{"formula": "amorphous Al₁₅.₈Si₁₅.₅Ti₃.₂Zr₁.₄O₆₄", "xc": "ML-r2SCAN+rVV10", "remark": "a learned potential made the glass", "gravimetric density [g/cm^3]": 2.83}
{"formula": "cubic Cs₂Ba₂(SO₄)₃", "sg": "P2₁3, cubic", "xc": "ML-HSE06", "remark": "without LO-TO splitting", "highest-frequency Γ mode without LO–TO splitting [cm^-1]": 1203}
{"formula": "orthorhombic SiSn₇O₁₆", "sg": "Immm, orthorhombic", "xc": "ML-r2SCANh", "remark": "without LO-TO splitting", "highest-frequency Γ mode without LO–TO splitting [cm^-1]": 827}
{"formula": "InSb(110) (F4̄3m) covered by SrAl₄O₇(110) (C2/c)", "xc": "ML-r2SCAN+rVV10 with HSE06 band edges", "VBO (SrAl₄O₇ − InSb) [eV]": -3.22}